Rough figures, taken from calculations and perturbed at random

| Crystal | Case | Functional | Result |
|---|---|---|---|
| m-HfO2 | nearest-neighbor N_O–N_O pair | approximate HSE06 | (2+/3+) thermodynamic transition level above the valence band edge 2.42 eV |
| diamond cubic Si | nearest-neighbor B_Si–Zn_Si pair | approximate HSE06 | (2-/-) thermodynamic transition level above the valence band edge 0.51 eV |
| 4H-SiC | nearest-neighbor F_C–N_C pair | approximate HSE06 | complex binding energy (EF at the CBM, positive if bound) 0.99 eV |